Estimated by a model fitted to DFT

| crystal | theory | remark | work of separation [J/m²] |
|---|---|---|---|
| Hf(0001)/Sr-ended SrHfO₃(010) interface | surrogate r2SCAN+rVV10 | this method failed a lab check: a work of adhesion's change between two substrates | 1.41 |
| Imm2 Cu2SnTe3(010) on Fm-3m Al(111) | surrogate r2SCAN+rVV10 | - | 0.89 |
| HoAs(100) [Fm3̄m]/Dy(101̄0) [P6₃/mmc] interface | surrogate r2SCAN+rVV10 | - | 1.61 |
| SrMg(111) [Pm3̄m]/Ba₃V₂O₈(0001) [R3̄m] interface | surrogate r2SCAN+rVV10 | this method failed a lab check: work of separation | 1.27 |
| Co(101̄0) [P6₃/mmc]/Ir₄Si₅(001) [P2₁/m] interface | surrogate r2SCAN+rVV10 | - | 3.99 |
| Gd₂BiO₂(001) [I4/mmm]/TaNi₂(001) [I4/mmm] interface | surrogate r2SCAN+rVV10 | - | 2.7 |
| Mo(110)/Mg-ended MgB₂(0001) interface | surrogate r2SCAN+rVV10 | this method has passed no lab check, and failed one on pairs that react | 3.13 |
| PmPo(100) [Fm3̄m]/HfMo₂(110) [Fd3̄m] interface | surrogate r2SCAN+rVV10 | - | 2.35 |
| TiN(001) on TiO2(101) (rutile structure) | surrogate r2SCAN+rVV10 | this method failed a lab check: a work of adhesion's change between two substrates | 1.17 |
| R-3m Bi(0001) on P-3m1 Ho2O2Se(0001) | surrogate r2SCAN+rVV10 | this method failed a lab check: work of separation | 0.33 |
| VN(100) [Fm3̄m]/Sb₂Se₃(101) [Pnma] interface | surrogate r2SCAN+rVV10 | this method failed a lab check: work of separation | 0.68 |
| SnSe(100) [Pnma]/Tl₂O(0001) [R3̄m] interface | surrogate r2SCAN+rVV10 | - | 0.43 |
| SrMg(100) [Pm3̄m]/GaAs(110) [F4̄3m] interface | surrogate r2SCAN+rVV10 | this method failed a lab check: work of separation | 1.42 |
| Pt(100) [Fm3̄m]/MoS₂(0001) [P6₃/mmc] interface | surrogate r2SCAN+rVV10 | this method failed a lab check: work of separation | 1.71 |
| Ba₂ZnAs₂(110) [Ibam]/FeAs₂(001) [Pnnm] interface | surrogate r2SCAN+rVV10 | - | 1.07 |
| NaMgF₃(101) [Pnma]/ZnAs(100) [Pbca] interface | surrogate r2SCAN+rVV10 | - | 0.41 |